At the ML-r2SCAN level, Ir4Ni2SnW in #123 shows a Debye temp. of 357 K.
According to ML-r2SCAN, BaPr2Sc2O7 in P42/mnm has a position of the strongest infrared absorption band of 303 cm⁻¹.
According to ML-r2SCAN, potassium gadolinium double tungstate in #15 (T = 300 K) has a heat-capacity-weighted anharmonic linewidth (% of frequency) of 2.1.
At the ML-r2SCAN level, Cd2EuPd in #62 shows an imaginary dielectric function ε_2 (interband only) at 2 eV of 15.
According to ML-r2SCAN+U, ZnRa2Fe2F11 in I4/mmm has a basal-plane hole effective mass of 43 m0.
At the ML-r2SCAN level, Mg5CuRh6 in Cmmm shows a v_F,rms of 5.3 ×10⁵ m/s.
According to ML-r2SCAN+rVV10, C14H11GdN2O11 in #2 has a single-crystal elastic constant C33 of 52 GPa.
At the ML-r2SCAN level, Ca4GeP4 in P-43n shows an energy separation to the next conduction band of 0.1 eV.
According to ML-r2SCAN, Al8Ir2Rh in #71 has a v_F,rms of 6.4 ×10⁵ m/s.
At the ML-r2SCAN+rVV10 with HSE06 band edges level, Sb on Ge's site in MgGeTe2 in R-3m (in the growth that favours it most) (remark: further charges may be stable) shows a defect formation energy ΔH_D,q (q = +1, E_F = E_V) of 0.0 eV.
According to ML-r2SCAN+U, BiLi8Mn5Ni2O17 in #2 has a minimal lattice thermal conductivity (k_min) of 1.7 W m⁻¹ K⁻¹.
According to ML-r2SCAN+rVV10, against HSE06's band edges, the Na interstitial in As4SiSnZn2 in #82 has a deepest defect energy level (above the VBM or below the CBM, whichever is closer) of 0.15 eV.
According to ML-r2SCAN shifted to the HSE06 gap, IrO6RbTe in #149 has a direct absorption onset at α = 1 μm⁻¹ of 1.6 eV.
At the ML-r2SCAN level, Ga4AgAl3 in P4/mmm shows an ε_2 at 633 nm of 25.
At the ML-r2SCAN level, Ru2Sn3Te in Pm shows a net magnetic moment μ of 0.00 μ_B/atom.
According to ML-r2SCAN+U, Ba2O6PtTa in #1 has an estimated fundamental gap including spin–orbit effects of 0.9 eV.